A fitted model's guesses for materials that may not exist:

Within ML-r2SCAN with HSE06's shift, glassy Hf27.6Al4.9Si2.8O57.5N7.1 (remark: a learned potential made the glass; this method failed a lab check) is found to have a predicted E_Tauc of 4.5 eV. A selenium-for-arsenic substitution in SiAs [#166] was studied in ML-HSE06 hybrid DFT (remark: further charges may be stable), where its (+1/0) defect level above the top of the valence band equals 0.9 eV. the cadmium lanthanum tin oxide CdLa2SnO6 [#158] was studied in ML-HSE06 hybrid DFT, where its ε_inf equals 4.2. Within ML-r2SCAN+rVV10 with HSE06 band edges, a PrN(100) (Fm-3m)/CuGaS2(101) (I-42d) heterostructure, coincidence cell 2 (remark: 4f levels left out) is found to have a valence band offset (PrN relative to CuGaS2) of 1.0 eV. the magnesium gallium telluride MgGa2Te4 [#82] was studied in ML-r2SCAN+rVV10, where its bulk modulus B equals 31 GPa. a GeS(001) (Pnma)/AlInN2(010) (Pmc2_1) [wurtzite (10-10)] heterostructure was studied in ML-r2SCAN+rVV10 with HSE06 band edges, where its valence band offset (GeS relative to AlInN2) equals 1.4 eV. Within ML-r2SCAN meta-GGA, Er3Nb4ZnPd4 intermetallic [#121] is found to have a plasma energy ħω_p of 2.9 eV. glassy Ba33.2Sc14.9O44.6N7.3 was studied in ML-r2SCAN with HSE06's shift (remark: a learned potential made the glass; this method failed a lab check), where its predicted E_Tauc equals 3.1 eV.